Machine-learning estimates, not calculations

## ScSi(010)/W2B(211)
ML-predicted r2SCAN+rVV10 results
work of separation: 3.3 J/m²

## V(111)/hexagonal Si3N4(10-10)
ML-predicted r2SCAN+rVV10 results
remark: this method failed a lab check: work of separation
work of separation: 3.6 J/m²

## Im-3m Ta(100) on Pnma SnS(100)
ML-predicted r2SCAN+rVV10 results
remark: this method failed a lab check: work of separation
work of separation: 2.9 J/m²

## Bi2Ir2O7(110)/Na3PaF8(110)
ML-predicted r2SCAN+rVV10 results
remark: this method failed a lab check: work of separation
work of separation: 0.6 J/m²

## Pm-3m Sc3InN(110) on P-3m1 Mg3Nb6O11(11-20)
ML-predicted r2SCAN+rVV10 results
remark: this method failed a lab check: work of separation
work of separation: 2.8 J/m²

## HfH2(101)/ZnCN2(110)
ML-predicted r2SCAN+rVV10 results
remark: this method failed a lab check: work of separation
work of separation: 0.9 J/m²

## Pd3Te2(010)/Ge(100)
ML-predicted r2SCAN+rVV10 results
remark: this method failed a lab check: work of separation
work of separation: 2.4 J/m²

## RuAl(110)/RuSi(110) (caesium chloride structure)
ML-predicted r2SCAN+rVV10 results
remark: this method has passed no lab check, and failed one on pairs that react
work of separation: 4.4 J/m²

## TiB2(10-12)/Ti5Si3(10-10)
ML-predicted r2SCAN+rVV10 results
work of separation: 4.1 J/m²

## SnO2(100)/CdF2(110)
ML-predicted r2SCAN+rVV10 results
work of separation: 1.3 J/m²

## cubic TaN(100)/Nb2C(100)
ML-predicted r2SCAN+rVV10 results
work of separation: 3.8 J/m²

## P213 FeSi(110) on Fm-3m Ar(100)
ML-predicted r2SCAN+rVV10 results
work of separation: 0.2 J/m²

## body-centered cubic W(100)/PdGe(101)
ML-predicted r2SCAN+rVV10 results
work of separation: 4 J/m²

## F-43m AlSb(110) on Fd-3m La2Hf2O7(110)
ML-predicted r2SCAN+rVV10 results
work of separation: 0.8 J/m²

## YB12(110)/Cu2ZnSnS4(001)
ML-predicted r2SCAN+rVV10 results
remark: this method failed a lab check: work of separation
work of separation: 2 J/m²

## tetragonal MoO2(001)/HfIr3(100)
ML-predicted r2SCAN+rVV10 results
work of separation: 3 J/m²

## AuSn4(110)/BaMg2Sb2(10-11)
ML-predicted r2SCAN+rVV10 results
remark: this method failed a lab check: work of separation
work of separation: 0.7 J/m²

## TaAs(001)/B(01-12)
ML-predicted r2SCAN+rVV10 results
remark: this method failed a lab check: work of separation
work of separation: 4.4 J/m²

## HoTe(100)/PdCu3(110)
ML-predicted r2SCAN+rVV10 results
work of separation: 2.2 J/m²

## MnAs(10-10)/NbAs(103)
ML-predicted r2SCAN+rVV10 results
work of separation: 1.3 J/m²

## KO(110)/Mg2Sn(110)
ML-predicted r2SCAN+rVV10 results
work of separation: 1.1 J/m²

## Sb(0001)/B-terminated TiB2(0001) (aluminium diboride structure)
ML-predicted r2SCAN+rVV10 results
remark: this method has passed no lab check, and failed one on pairs that react
work of separation: 1.4 J/m²

## BeSiN2(010)/TiO2(110) [P4_2/mnm]
ML-predicted r2SCAN+rVV10 results
work of separation: 1.1 J/m²

## ScGe(001)/La2O2S(0001)
ML-predicted r2SCAN+rVV10 results
remark: this method failed a lab check: work of separation
work of separation: 1.3 J/m²

## BiInO3(110)/Cs2HgO2(110)
ML-predicted r2SCAN+rVV10 results
work of separation: 0.7 J/m²

## Re(10-10)/TaB(111)
ML-predicted r2SCAN+rVV10 results
work of separation: 5.4 J/m²

## LaMg3(100)/Cs(100)
ML-predicted r2SCAN+rVV10 results
work of separation: 0.5 J/m²

## CoAl(110)/MoO2(010) (tugarinovite structure)
ML-predicted r2SCAN+rVV10 results
remark: this method has passed no lab check, and failed one on pairs that react
work of separation: 1.8 J/m²

## Ag(001) on MoSi-ended Mo3Si(001) (A15 structure)
ML-predicted r2SCAN+rVV10 results
remark: this method has passed no lab check, and failed one on pairs that react
work of separation: 2.3 J/m²

## ScAl3(100)/PtIn2(111)
ML-predicted r2SCAN+rVV10 results
work of separation: 1.9 J/m²

## Si3Ge(110) [diamond structure (100)]/CoAl2O4(100)
ML-predicted r2SCAN+rVV10 results
work of separation: 2.4 J/m²

## P-3m1 Sb2Te(0001) on P-3m1 MgI2(01-11)
ML-predicted r2SCAN+rVV10 results
remark: this method failed a lab check: work of separation
work of separation: 0.2 J/m²